Approximate values: calculated results with some random noise added.

This section concerns In migration by the vacancy mechanism in BeO (P63mc, wurtzite, on Be's site, paired with a vacancy of Be, charge -1), whose Em (3D, upper bound) in approximate r2SCAN is 2.61 eV.
Based on approximate r2SCAN, the Em (3D, upper bound) for Fe_i migration in monoclinic ZrO2 (q=0, unpaired electrons: 2) is estimated at about 2.9 eV.
Question: For C_i migration in θ-Al2O3 (q=-2), what is the Em (3D, upper bound) in approximate r2SCAN? Answer: 3.68 eV.
This section concerns Zr migration by the vacancy mechanism in Al2O3 (C2/m, θ-phase, on Al's site, paired with a vacancy of Al, charge -2), whose upper limit of the migration energy within the (1 0 0) plane in approximate r2SCAN is about 2.59 eV.
